Output of a DFT surrogate for possibly hypothetical materials

[ML-r2SCANh] La₂MgO₄ (I4/mmm): total (electronic + ionic) dielectric constant = 41.3
[ML-r2SCAN with HSE06's shift] amorphous AlO₀.₁₈N₀.₈₈ (remark: a learned potential made the glass; this method failed a lab check): predicted Tauc gap = 3.85 eV
[ML-r2SCAN+rVV10] ThO₂ (111) covered by Au (111) (remark: this method failed a lab check): work of separation (WoS) = 0.76 J m⁻²
[ML-r²SCAN] LiIn₃GaGeSb₃ (P1): ΔEf = -0.24 eV atom⁻¹